crystal	space group	method	remark	result
a-Lu2Zr2O7 on top of 1L MoS2	-	ML-r2SCAN with hybrid band edges	a learned potential made the glass; this method failed a lab check	conduction band offset (CBO, Lu2Zr2O7 relative to MoS2) 2.8 eV
KB3H8	Pmn21	ML-r2SCAN+rVV10	-	shear modulus of elasticity 8 GPa